Surrogate-model predictions

{"formula": "SiC", "sg": "P63mc", "case": "vanadium migration by the vacancy mechanism, 4H, on C's site, paired with a vacancy of C, charge -2", "xc": "ML-r2SCAN", "migration barrier [eV]": 4.04}
{"formula": "yttrium oxide", "sg": "Ia-3, cubic", "case": "I_i diffusion, bixbyite, singly negative", "xc": "estimated HSE06", "migration barrier [eV]": 1.47}
{"formula": "zinc selenide", "sg": "F-43m, cubic", "case": "V_Se-mediated S_Se diffusion, zinc-blende, doubly positive", "xc": "estimated r2SCAN", "migration barrier [eV]": 1.51}
{"formula": "GeO2", "sg": "P3121", "case": "B migration by the interstitial mechanism, α-quartz, charge 0", "xc": "ML-r2SCAN", "migration barrier [eV]": 1.77}
{"formula": "hafnium oxide", "sg": "Pca2_1, orthorhombic", "case": "In_i diffusion, polar orthorhombic, singly positive", "xc": "surrogate HSE06", "migration barrier [eV]": 1.78}
{"formula": "silica", "sg": "P3_221, trigonal", "case": "Ga_i diffusion, α-quartz, triply positive", "xc": "ML-estimated r2SCAN", "migration barrier [eV]": 0.19}
{"formula": "gallium oxide", "sg": "C2/m, monoclinic", "case": "V_O-mediated As_O diffusion, β-phase, singly positive", "xc": "estimated r2SCAN", "migration barrier [eV]": 2.58}
{"formula": "tantalum nitride", "sg": "P-6m2, hexagonal", "case": "V_N-mediated B_N diffusion, WC-type", "xc": "estimated r2SCAN", "migration barrier [eV]": 4.44}
{"formula": "TiO2", "sg": "I41/amd", "case": "Br migration by the vacancy mechanism, anatase, on O's site, paired with a vacancy of O, charge +3", "xc": "ML-r2SCAN", "migration barrier [eV]": 2.03}
{"formula": "zinc oxide", "sg": "P6_3mc, hexagonal", "case": "Fe_i diffusion, wurtzite, net charge 0", "xc": "estimated r2SCAN", "migration barrier [eV]": 0.72}
{"formula": "GaAs", "sg": "F-43m", "case": "P migration by the interstitial mechanism, zinc-blende, charge +3", "xc": "ML-estimated HSE06", "migration barrier [eV]": 1.26}
{"formula": "zirconia", "sg": "P2_1/c, monoclinic", "case": "V_O-mediated As_O diffusion, monoclinic, singly positive", "xc": "surrogate r2SCAN", "migration barrier [eV]": 2.66}
{"formula": "hafnium silicate", "sg": "I4_1/amd, tetragonal", "case": "Au_i diffusion, zircon-type, doubly positive", "xc": "surrogate HSE06", "migration barrier [eV]": 0.57}
{"formula": "alumina", "sg": "C2/m, monoclinic", "case": "Au_i diffusion, θ-phase, triply positive", "xc": "ML-predicted HSE06", "migration barrier [eV]": 1.19}
{"formula": "beryllium oxide", "sg": "P6_3mc, hexagonal", "case": "V_O-mediated P_O diffusion, wurtzite, net charge 0", "xc": "ML-HSE06", "migration barrier [eV]": 4.05}
{"formula": "zinc telluride", "sg": "F-43m, cubic", "case": "Pt_i diffusion, zinc-blende, net charge 0", "xc": "ML-HSE06", "migration barrier [eV]": 0.53}
{"formula": "indium oxide", "sg": "Ia-3, cubic", "case": "V_O-mediated C_O diffusion, bixbyite, doubly negative", "xc": "ML-estimated HSE06", "migration barrier [eV]": 2.63}
{"formula": "boron nitride", "sg": "P6_3/mmc, hexagonal", "case": "Pd_i diffusion, hexagonal, doubly positive", "xc": "estimated HSE06", "migration barrier [eV]": 0.59}
{"formula": "cobalt", "sg": "P6_3/mmc, hexagonal", "case": "V_Co-mediated O_Co diffusion, hcp", "xc": "surrogate r2SCAN", "migration barrier [eV]": 0.77}
{"formula": "cadmium telluride", "sg": "F-43m, cubic", "case": "Hf_i diffusion, zinc-blende, net charge +4", "xc": "ML-HSE06", "migration barrier [eV]": 1.47}
{"formula": "WSe2", "sg": "P63/mmc", "case": "Hf migration by the interstitial mechanism, bulk 2H, charge 0", "xc": "ML-estimated HSE06", "migration barrier [eV]": 1.82}
{"formula": "silicon nitride", "sg": "P6_3/m, hexagonal", "case": "He_i diffusion, β-phase, doubly positive", "xc": "estimated r2SCAN", "migration barrier [eV]": 0.28}
{"formula": "lithium tantalate", "sg": "R3c, rhombohedral", "case": "interstitial vanadium diffusion, rhombohedral, singly positive", "xc": "ML-predicted HSE06", "migration barrier [eV]": 1.5}
{"formula": "zirconium nitride", "sg": "Fm-3m, cubic", "case": "V_Zr-mediated H_Zr diffusion, rock-salt", "xc": "ML-r2SCAN", "migration barrier [eV]": 2.14}
{"formula": "calcium fluoride", "sg": "Fm-3m, cubic", "case": "Be_i diffusion, fluorite-type, doubly positive", "xc": "estimated r2SCAN", "migration barrier [eV]": 0.97}
{"formula": "titanium", "sg": "P6_3/mmc, hexagonal", "case": "V_Ti-mediated Bi_Ti diffusion, hcp", "xc": "ML-r2SCAN", "migration barrier [eV]": 0.76}
{"formula": "LaAlO3", "sg": "R-3c", "case": "As migration by the interstitial mechanism, rhombohedral, charge +3", "xc": "surrogate HSE06", "migration barrier [eV]": 1.96}
{"formula": "indium phosphide", "sg": "F-43m, cubic", "case": "Mo_i diffusion, zinc-blende, triply positive", "xc": "ML-r2SCAN", "migration barrier [eV]": 1.75}
{"formula": "boron arsenide", "sg": "F-43m, cubic", "case": "V_B-mediated Mn_B diffusion, zinc-blende, singly negative", "xc": "surrogate r2SCAN", "migration barrier [eV]": 3.59}
{"formula": "silicon", "sg": "Fd-3m, cubic", "case": "Br_i diffusion, diamond-cubic, singly negative", "xc": "ML-estimated HSE06", "migration barrier [eV]": 1.2}
{"formula": "InGaAs2", "sg": "P-4m2, tetragonal", "case": "Li_i diffusion, ordered zinc-blende, singly positive", "xc": "ML-estimated r2SCAN", "migration barrier [eV]": 0.47}
{"formula": "NiSi", "sg": "Pnma", "case": "Al migration by the vacancy mechanism, orthorhombic, on Si's site, paired with a vacancy of Si", "xc": "ML-r2SCAN", "migration barrier [eV]": 1.57}